ML-DFT (r2SCAN) gives CaNiGa (space group P4/nmm, no. 129) a bulk modulus B_0 of 51.4 GPa.

ML-DFT (r2SCAN) gives TbHfN2 (space group R-3m) a bulk modulus B_0 of 225 GPa.

ML-DFT (r2SCAN) predicts that LaC4 (space group C2/m, no. 12) has a bulk modulus B_0 of 118 GPa.

ML-r2SCAN+rVV10 gives La3Sb3Te9S2 (space group P-3m1, no. 164) a bulk modulus B_0 of 31.9 GPa.

ML-DFT (r2SCAN) predicts that Sr2GeO4 (space group P-3m1, no. 164) has a bulk modulus B_0 of 80 GPa.

ML-DFT (r2SCAN) gives LiB2AsN4 (space group I-42m, no. 121) a bulk modulus B_0 of 242 GPa.

ML-DFT (r2SCAN) predicts that BiInO3 (space group R-3, no. 148) has a bulk modulus B_0 of 49.4 GPa.

ML-DFT (r2SCAN) gives Hf2TiNi3Ru6 (space group I-4m2, no. 119) a bulk modulus B_0 of 236 GPa.

ML-DFT (r2SCAN) predicts that Ni6Si2N (space group P-62m, no. 189) has a bulk modulus B_0 of 224 GPa.

ML-DFT (r2SCAN) gives Sc2AlCrS6 (space group R3) a bulk modulus B_0 of 93 GPa.

ML-DFT (r2SCAN) predicts that Ba3VO2N2H (space group P21/c) has a bulk modulus B_0 of 63 GPa.

ML-DFT (PBEsol) gives Cd2Os2O7 (space group Fd-3m, no. 227) a bulk modulus B_0 of 193 GPa.